Estimated by a model fitted to DFT

surrogate r²SCAN+rVV10 gives a BaTe2(101)/Ba2TiO4(010) junction a work of separation W_sep of 0.6 J m⁻².

surrogate r²SCAN+rVV10 predicts that an In(101)/PdAs2(110) junction has a work of separation W_sep of 1.36 J m⁻².